This document contains no calculations or measurements, only machine-learned estimates of what each named method would give. Some random noise has been added.

For substitutional Be on the Si site at the interface that Si(001) forms with TaSn2 (remark: an idealized interface), ML-estimated r2SCAN gives the solute segregation energy (energy with the dopant at its preferred interface site less that with it in the semiconductor) as -1.63 eV.
Entry for the Se_S substitutional defect adjacent to Si on the S sublattice in monolayer MoS2 (remark: all defects neutral): ML-estimated HSE06 pair binding energy = about 0.3 eV.
We consider the BaGe6 (relaxed from COD 4341768)/Si(110) heterointerface hosting the S_Si substitutional defect (remark: an idealized interface), for which the ML-estimated r2SCAN segregation energy (negative when the best interface site is more stable than a site inside the semiconductor) is -1.8 eV.
The value we adopt for the ML-estimated r2SCAN segregation energy (dopant energy at the best interface site minus that inside the semiconductor) of Al on the Si sublattice at the Si(001) face beneath a layer of Ti (remark: an idealized interface) is about -1.6 eV.
Based on ML-estimated r2SCAN+rVV10, the relaxed work of separation for W(110) on δ-MoN-type MoN(10-11) with N at a coverage of 0.92 ML between them (remark: this method has passed no lab check, and failed one on pairs that react) is estimated at about 2.7 J/m².
Here the association energy (energy released on pairing, with all species neutral) for the P-on-In substitution adjacent to the As_O substitutional defect in bixbyite In2O3 is given by ML-estimated HSE06 as about 1.9 eV.
Evaluating the interface segregation energy for an interface between Pd2As (relaxed from COD 9012381) and Si(001) containing interstitial Mo (remark: an idealized interface) with ML-estimated r2SCAN gives about -2.0 eV.
With ML-estimated r2SCAN, the relaxed work of adhesion for the Pt(111)/Al2SiO5(001) (andalusite structure) interface after the addition of 4.1 Cl atoms per square nanometre (remark: not checked against measurements) is about 0.4 J/m².
